# Predictions of a model fitted to DFT

When Os(0001)/fluorite-structured ThO2(110) is calculated with ML-r²SCAN+rVV10 (remark: this method failed a lab check), the work of interfacial separation per unit area is 1.1 J/m^2. When Ir(111)/Ti-terminated orthorhombic perovskite-structured CaTiO3(010) is calculated with ML-r²SCAN+rVV10 (remark: this method failed a lab check), the work of interfacial separation per unit area is 1.5 J/m^2. When Co(0001)/thortveitite-structured Y2Si2O7(110) is calculated with ML-r²SCAN+rVV10 (remark: this method failed a lab check), the work of interfacial separation per unit area is 1.1 J/m^2. We ran ML-r²SCAN+rVV10 on K(110)/SiO2(111) (α-cristobalite type) (remark: this method failed a lab check) and found that its work of interfacial separation per unit area is 0.9 J/m^2.